ML-r2SCAN+rVV10 gives Pm-3m CsBr(110) on Cmce KO(111) (remark: this method failed a lab check) a work of separation (WoS) of 0.26 J/m². ML-r2SCAN+rVV10 predicts that the Ca2SnO4(101)/NaScO2(10-14) interface (remark: this method failed a lab check) has a work of separation (WoS) of 1.08 J/m². ML-r2SCAN+rVV10 gives P63/mmc WB2(0001) on I-42d AgGaTe2(101) (remark: this method failed a lab check) a work of separation (WoS) of 2.47 J/m². ML-r2SCAN+rVV10 gives the tetragonal HfO2(001)/YGe3(010) interface (remark: this method failed a lab check) a work of separation (WoS) of 2.03 J/m². ML-r2SCAN+rVV10 predicts that the Mo2N(100)/Cu(100) interface, lattice match 2 (remark: this method failed a lab check) has a work of separation (WoS) of 3.03 J/m². ML-r2SCAN+rVV10 predicts that the Ti3Al(0001)/WC(10-11) interface, lattice match 2 (remark: this method failed a lab check) has a work of separation (WoS) of 4.94 J/m². ML-r2SCAN+rVV10 predicts that the Nb5Te4(100)/Ca2Nb2O7(110) interface (remark: this method failed a lab check) has a work of separation (WoS) of 0.41 J/m². ML-r2SCAN+rVV10 gives the NaRhO2(10-14)/SrAs(10-10) interface (remark: this method failed a lab check) a work of separation (WoS) of 1.49 J/m². ML-r2SCAN+rVV10 predicts that Im-3m Li(110) on Pnma NiSi(011) (remark: this method failed a lab check) has a work of separation (WoS) of 2.40 J/m². ML-r2SCAN+rVV10 predicts that the LaCuO3(01-12)/Mo2N(101) interface, lattice match 3 (remark: this method failed a lab check) has a work of separation (WoS) of 6.36 J/m². ML-r2SCAN+rVV10 gives the Li3TaO4(001)/YCuS2(100) interface (remark: this method failed a lab check) a work of separation (WoS) of 0.77 J/m². ML-r2SCAN+rVV10 predicts that P63/mmc V2GaC(0001) on Fd-3m Si(110), fit 3 (remark: this method failed a lab check) has a work of separation (WoS) of 4.21 J/m².